Machine-learning estimates, not calculations

cubic Mg₃NF₃ (100)/tetragonal CdSiAs₂ (101) junction / estimated r²SCAN+rVV10 / work of separation per unit area: 0.4 J m-2
cubic Ir (110)/hexagonal HfB₂ (0001) junction / estimated r²SCAN+rVV10 / work of separation per unit area: 6.83 J m-2
fcc Ag (110)/rhombohedral BaGeF₆ (011̄2) junction / estimated r²SCAN+rVV10 (remark: this method failed a lab check: work of separation) / work of separation per unit area: 0.55 J m-2
Ce (001) on a Ta₃N₅ (011) substrate / estimated r²SCAN+rVV10 (remark: this method failed its lab check) / interface separation energy: 2.95 J m-2
P4/mmm FePt(101) on Ccce AuSn4(010) / estimated r²SCAN+rVV10 / work of separation per unit area: 2.44 J m-2
rock-salt PaN (100)/C15 ScNi₂ (100) junction / estimated r²SCAN+rVV10 / work of separation per unit area: 3.37 J m-2
Pnnm NiSb2(101) on Cmmm Nb5B6(010) / estimated r²SCAN+rVV10 / work of separation per unit area: 2.99 J m-2
hexagonal NbN (101̄2)/tetragonal SrS₂ (112) junction / estimated r²SCAN+rVV10 (remark: this method failed a lab check: work of separation) / work of separation per unit area: 3.89 J m-2
orthorhombic HfSi₂ (001)/Chevrel-phase Mo₃Te₄ (101̄1) junction / estimated r²SCAN+rVV10 / work of separation per unit area: 1.15 J m-2
tetragonal Mo₅Si₃ (100)/cubic Tl₂PtCl₆ (100) junction / estimated r²SCAN+rVV10 (remark: this method failed a lab check: work of separation) / work of separation per unit area: 1.42 J m-2
cubic YB₆ (110)/L21 Co₂FeAl (110) junction / estimated r²SCAN+rVV10 / work of separation per unit area: 3.69 J m-2
orthorhombic Pt₃Ge₂ (100)/rhombohedral RbLuO₂ (101̄4) junction / estimated r²SCAN+rVV10 (remark: this method failed a lab check: work of separation) / work of separation per unit area: 1.45 J m-2
Pbca ZnAs(001) on Fm-3m GeTe(111) / estimated r²SCAN+rVV10 / work of separation per unit area: 0.52 J m-2
hexagonal CuS (0001)/fcc Pt (100) junction / estimated r²SCAN+rVV10 / work of separation per unit area: 2.28 J m-2
monoclinic Pt₅Se₄ (001)/cubic SrPd₂ (110) junction / estimated r²SCAN+rVV10 / work of separation per unit area: 1.97 J m-2
cubic ScAs (100)/tetragonal K₂MgH₄ (001) junction / estimated r²SCAN+rVV10 (remark: this method failed a lab check: work of separation) / work of separation per unit area: 0.61 J m-2
Al₃Sc (111) on a Mo-terminated Mo₃Si (001) substrate / estimated r²SCAN+rVV10 (remark: this method has passed no lab check, and failed one on pairs that react) / interface separation energy: 3.1 J m-2
rhombohedral CaCO₃ (101̄1)/γ-Li₃PO₄ (110) junction / estimated r²SCAN+rVV10 / work of separation per unit area: 1.1 J m-2
P6/mmm CoSn(0001) on Pnnm PtGe2(101) / estimated r²SCAN+rVV10 / work of separation per unit area: 2.9 J m-2
Rh (111) on a LaInO₃ (100) substrate / estimated r²SCAN+rVV10 (remark: this method failed a lab check: a work of adhesion's change between two substrates) / interface separation energy: 1.87 J m-2
L12 VRh₃ (111)/B2 ErMg (111) junction / estimated r²SCAN+rVV10 / work of separation per unit area: 3.69 J m-2
C15 PrMg₂ (110)/cubic Dy₂O₃ (110) junction / estimated r²SCAN+rVV10 (remark: this method failed a lab check: work of separation) / work of separation per unit area: 1.7 J m-2
orthorhombic LaYO₃ (110)/hexagonal AlN (101̄0) junction / estimated r²SCAN+rVV10 / work of separation per unit area: 1.97 J m-2
orthorhombic HfSi₂ (010)/CsCl-type NdZn (100) junction / estimated r²SCAN+rVV10 / work of separation per unit area: 3.59 J m-2